Estimated by a model fitted to DFT

[ML-estimated r2SCAN+rVV10] Fm-3m LaN(100) on I4/mcm Ba3TiS5(001): work of separation = 0.54 J/m²
[ML-estimated r2SCAN+rVV10] cubic TmMg (100)/hexagonal YB₂ (112̄0) junction: work of separation = 2.69 J/m²
[ML-estimated r2SCAN+rVV10] Fm-3m Ac(110) on P-6m2 WC(10-10): work of separation = 2.84 J/m²
[ML-estimated r2SCAN+rVV10] cubic TmAu (110)/cubic Ge (111) junction (remark: this method failed a lab check: work of separation): work of separation = 2.35 J/m²
[ML-estimated r2SCAN+rVV10] tetragonal W₅Si₃ (100)/cubic ScPt (110) junction: work of separation = 2.39 J/m²
[ML-estimated r2SCAN+rVV10] tetragonal HfSiS (001)/hexagonal Nb₃Te₄ (101̄0) junction: work of separation = 1.07 J/m²
[ML-estimated r2SCAN+rVV10] orthorhombic Cr₃C₂ (101)/cubic BaMoO₃ (110) junction: work of separation = 2.49 J/m²
[ML-estimated r2SCAN+rVV10] trigonal Sb₂Te (0001)/cubic Cs₂GeF₆ (111) junction (remark: this method failed a lab check: work of separation): work of separation = 0.16 J/m²